{"compound": "VPt3 on GaSb(110)", "method": "ML-r2SCAN meta-GGA", "interfacial energy γ [J m⁻²]": 0.14}
{"compound": "Ni(100)–antimonene monolayer interface", "method": "ML-r2SCAN+rVV10", "ideal work of separation (unrelaxed) [J m⁻²]": 1.97}
{"compound": "tetragonal GdSbO4", "space_group": "#141", "method": "ML-r2SCAN meta-GGA", "optical permittivity ε_opt": 3.68}
{"compound": "rhombohedral Fr2NaCrF6", "space_group": "#166", "system": "calculated at 300 K", "method": "ML-r2SCAN+U", "lattice thermal conductivity κl in the absence of isotopic disorder [W m-1 K-1]": 1.25}